Machine-learning estimates, not calculations

We ran estimated r²SCAN+rVV10 on a film of tetragonal Hf2Ge(211) on C15 PrMg2(111) and found that its work of separation is 2.3 J/m².
When a film of hexagonal Tm(0001) on rhombohedral KDyS2(0001) is calculated with estimated r²SCAN+rVV10 (remark: this method failed a lab check: work of separation), the work of separation is 0.3 J/m².
We ran estimated r²SCAN+rVV10 on a film of cementite-type Cr3C(010) on tetragonal Sn(100) and found that its work of separation is 3.6 J/m².
We ran estimated r²SCAN+rVV10 on a film of cubic MgAu(111) on tetragonal Mo3B2(100) and found that its work of separation is 2.7 J/m².
We ran estimated r²SCAN+rVV10 on a film of hexagonal TaSi2(0001) on TiSi2(010) (Fddd) and found that its work of separation is 4.2 J/m².
When a film of α-Pt2Si(101) on monoclinic TiS3(001) is calculated with estimated r²SCAN+rVV10 (remark: this method failed a lab check: work of separation), the work of separation is 1 J/m².
When a film of trirutile ZnSb2O6(100) on anti-Ruddlesden-Popper Ca4P2O(001) is calculated with estimated r²SCAN+rVV10, the work of separation is 1.8 J/m².
When Fm-3m NdS(100) on P-62m SrAs(10-10) is calculated with estimated r²SCAN+rVV10 (remark: this method failed a lab check: work of separation), the work of separation is 0.9 J/m².
When a film of tetragonal Hf5Te4(100) on cubic FeNi3(110) is calculated with estimated r²SCAN+rVV10, the work of separation is 2.6 J/m².
We ran estimated r²SCAN+rVV10 on a film of cubic TiRu(111) on hexagonal TlInS2(10-10) (remark: this method failed a lab check: work of separation) and found that its work of separation is 2.5 J/m².
We ran estimated r²SCAN+rVV10 on a film of cubic ZrRu(100) on hexagonal ZrB2(11-20) and found that its work of separation is 4.7 J/m².
When a film of orthorhombic Ag2BaSnS4(001) on cubic Tl2PtCl6(100) is calculated with estimated r²SCAN+rVV10, the work of separation is 0.4 J/m².
When a film of orthorhombic Mo2C(101) on tetragonal Cs2HgO2(110) is calculated with estimated r²SCAN+rVV10 (remark: this method failed a lab check: work of separation), the work of separation is 1.4 J/m².
When a film of hexagonal Ti(10-10) on tetragonal La2O2Te(101) is calculated with estimated r²SCAN+rVV10 (remark: this method failed a lab check: work of separation), the work of separation is 1.4 J/m².
We ran estimated r²SCAN+rVV10 on a film of orthorhombic NiSi(001) on tetragonal CaO2(001) (remark: this method failed a lab check: work of separation) and found that its work of separation is 5.2 J/m².
When a film of anti-ThCr2Si2-type Gd2BiO2(101) on tetragonal Cu2ZnGeS4(001) is calculated with estimated r²SCAN+rVV10 (remark: this method failed a lab check: work of separation), the work of separation is 1 J/m².
When a film of tetragonal Sn(101) on monoclinic NbSb2(10-1) is calculated with estimated r²SCAN+rVV10, the work of separation is 0.9 J/m².
We ran estimated r²SCAN+rVV10 on a film of hexagonal WN(10-10) on hexagonal MnSb(10-11) and found that its work of separation is 1.3 J/m².
We ran estimated r²SCAN+rVV10 on a film of tetragonal YSi2(001) on orthorhombic Ti3B4(001) and found that its work of separation is 3.1 J/m².
We ran estimated r²SCAN+rVV10 on a film of cubic Cu3TaS4(100) on tetragonal PtS(101) and found that its work of separation is 0.6 J/m².
We ran estimated r²SCAN+rVV10 on P6/mmm LaCu2(10-10) on Pm-3m CsBr(110) (remark: this method failed a lab check: work of separation) and found that its work of separation is 0.5 J/m².
We ran estimated r²SCAN+rVV10 on a film of mullite-type Bi2Al4O9(100) on cubic RuSi(110) and found that its work of separation is 0.6 J/m².
When P4/mmm NbIr(110) on I4/mmm MoSi2(101) is calculated with estimated r²SCAN+rVV10, the work of separation is 4.8 J/m².
When a film of tetragonal TiH2(101) on monoclinic Ni3Sn4(20-1) is calculated with estimated r²SCAN+rVV10, the work of separation is 1.7 J/m².